{"formula": "sodium zinc titanium oxide Na2ZnTiO4", "sg": "P43", "xc": "ML-r²SCAN", "hole mass [m0]": 4.2}
{"formula": "Mo5Ir9Pt3Rh6W", "sg": "P6/mmm", "xc": "ML-r²SCAN", "free-carrier plasma frequency [eV]": 4.19}
{"formula": "MgSi2B12", "sg": "Imma", "case": "substitutional Ge impurity at the B site (GeB)", "xc": "ML-r2SCAN with HSE06 band edges", "remark": "further charges may be stable", "ε(−1/0) − Ev [eV]": 2.12}
{"formula": "Na3Lu4AgCu24S32", "sg": "Im-3", "xc": "ML-r2SCAN+U", "ΔHf [eV/atom]": -0.66}
{"formula": "Cs2Er2WO4(NbO4)2", "sg": "P212121", "xc": "ML-PBE0", "clamped-ion dielectric permittivity ε(∞)": 3.11}
{"formula": "Sc10SiSb6", "sg": "P-31m", "case": "(2-1-12)-oriented surface", "xc": "ML-r²SCAN", "electron work function [eV]": 3.65}
{"formula": "ScPd on Ga2AsP(110)", "xc": "ML-r²SCAN", "interfacial energy [J/m2]": -0.02}
{"formula": "ZrO2 (110) (Pca21)/ScNiSb (100) (F-43m) junction", "xc": "ML-r2SCAN+rVV10", "remark": "this method failed a lab check", "work of separation W_sep [J/m2]": 1.68}
{"formula": "Sc7SnS5", "sg": "Cmcm", "case": "Sc and Sn on each other's sites, charge: 0", "xc": "ML-r²SCAN", "energy cost of swapping two nearby atoms [eV]": 4.10}
{"formula": "amorphous Sb80Si20 oxide", "xc": "ML-r²SCAN", "remark": "a learned potential made the glass", "static dielectric constant ε0": 12.5}
{"formula": "crystalline IrPd on amorphous HfO2", "xc": "ML-r²SCAN", "remark": "a learned potential made the glass", "unrelaxed interfacial separation energy per unit area [J/m2]": 1.32}
{"formula": "rhenium indium germanide ReInGe", "sg": "P4/nmm", "xc": "ML-r2SCAN+rVV10", "ΔHf [eV/atom]": 0.14}
{"formula": "CsTlSnS3", "sg": "P-1", "case": "S vacancy", "xc": "ML-DD-RSH-CAM", "remark": "further charges may be stable", "ε(0/+1) − Ev [eV]": 1.21}
{"formula": "Cu2HgSiSe4 (010) (Pmn21) on an ErNiSb (110) (F-43m) substrate", "xc": "ML-r2SCAN+rVV10 with HSE06 band edges", "remark": "4f levels left out", "VBO (Cu2HgSiSe4 relative to ErNiSb) [eV]": -0.84}
{"formula": "Ni-Pd-Sn compound Ni6PdSn", "sg": "P4/mmm", "case": "(112)-oriented surface", "xc": "ML-r²SCAN", "electron work function [eV]": 4.73}
{"formula": "cadmium beryllium selenide CdBe4Se5", "sg": "I-4", "case": "temperature: 300", "xc": "ML-r²SCAN", "isotopically pure average lattice thermal conductivity at 300 K (r2SCAN, BTE) [W/m·K]": 13.7}
{"formula": "tin titanium selenide SnTiSe6", "sg": "Pm", "xc": "ML-DD-r2SCANH with spin-orbit coupling", "estimated band-gap energy [eV]": 0.69}
{"formula": "Sr2Ca4Mg14Sc7Ru6", "sg": "Imm2", "xc": "ML-GGA-PBEsol", "K0 [GPa]": 47.2}
{"formula": "EuCu4P3", "sg": "P4/mmm", "case": "(111) surface", "xc": "ML-r²SCAN", "surface energy [J/m2]": 0.84}
{"formula": "RuAl (100) (Pm-3m) on top of Rb2PtCl6 (100) (Fm-3m), fit 3", "xc": "ML-r2SCAN+rVV10 with HSE06 band edges", "remark": "this method failed a lab check", "electron Schottky barrier [eV]": 0.60}
{"formula": "HfN (100) (Fm-3m) on top of AgGaTe2 (101) (I-42d)", "xc": "ML-r2SCAN+rVV10 with HSE06 band edges", "remark": "this method failed a lab check", "electron Schottky barrier [eV]": 0.54}
{"formula": "ZnCN2 (110) (I-42d)/Ba3MgNb2O9 (10-12) (P-3m1) junction, fit 3", "xc": "ML-r2SCAN+rVV10", "remark": "this method failed a lab check", "work of separation W_sep [J/m2]": 1.00}
{"formula": "cadmium telluride CdTe", "sg": "F-43m", "case": "Te_i migration, path: the easiest", "xc": "ML-r2SCAN+rVV10 on a learned potential's paths", "activation barrier for hopping [eV]": 0.10}
{"formula": "holmium gallium carbide Ho3GaC", "sg": "Pm-3m", "case": "neutral Ho vacancy defect (VHo), Ho-rich", "xc": "ML-r²SCAN", "E_form [eV]": 3.78}
{"formula": "La3NSe3", "sg": "C2/m", "xc": "ML-r2SCAN+rVV10", "CBM effective mass [m0]": 0.81}
{"formula": "C18H20O2", "sg": "P1", "xc": "ML-r²SCAN", "static dielectric constant": 3.65}
{"formula": "Cr2AlB2 MAB phase", "case": "(131)-oriented surface", "xc": "ML-r²SCAN", "surface energy [J/m2]": 2.58}
{"formula": "YN (100) (Fm-3m) on an InAs (100) (F-43m) substrate", "xc": "ML-r2SCAN+rVV10 with HSE06 band edges", "VBO (YN relative to InAs) [eV]": -0.63}
{"formula": "interface between HfZr and amorphous Al2O3, with 7 O/nm² at the interface", "xc": "ML-r²SCAN", "remark": "a learned potential made the glass", "unrelaxed interfacial separation energy per unit area [J/m2]": 2.49}
{"formula": "AgCdInS3", "sg": "P1", "xc": "ML-r2SCAN+rVV10", "remark": "without LO-TO splitting", "highest Γ-point phonon frequency [cm-1]": 329}
{"formula": "GaP/In0.1875Ga0.8125As0.4375Sb0.5625 on GaSb(001)", "xc": "ML-HSE06 with spin–orbit coupling", "remark": "this method failed a lab check", "VBO (GaP relative to In0.1875Ga0.8125As0.4375Sb0.5625) [eV]": -0.27}
{"formula": "monolayer MoTe2 on Nb(100)", "xc": "ML-r2SCAN+rVV10", "unrelaxed separation energy per unit area [J/m2]": 1.92}